# Neural-network predictions for materials that may not exist

When monolayer PtSe2 on Sn(101) is calculated with ML-r2SCAN+rVV10 with HSE06 band edges (remark: this method failed a lab check), the electron barrier is 0.73 eV.

We ran ML-r2SCAN meta-GGA on IrNa₂KO₂ (Pnnm, orthorhombic) and found that its estimated band gap is 1.38 eV.

We ran ML-r2SCAN+rVV10 on Al₂AgAsS₂ (I4̄m2, tetragonal) (at T = 300 K) and found that its isotopically pure lattice thermal conductivity is 2.40 W/(m K).

We ran ML-r2SCAN meta-GGA on LaPO₃ (P1̄, triclinic) and found that its mean electron effective mass is 4.4 electron masses.

We ran ML-HSE06 hybrid DFT on AlAgSiTe₄ (I4̄, tetragonal) and found that its electronic permittivity is 8.01.

When GeO₂-SnO₂ glass (molar ratio 75:25) is calculated with ML-r2SCAN+rVV10 (remark: a learned potential made the glass), the formation energy is -1.68 eV/atom.

We ran ML-r2SCAN meta-GGA on the TiNa₂OS₂ (111) surface (P2₁/c, monoclinic) and found that its ionization potential is 5.59 eV.

When WRh₃ on top of InAlP₂(110) is calculated with ML-r2SCAN with HSE06 band edges (remark: this method failed a lab check), the electron barrier is 1.10 eV.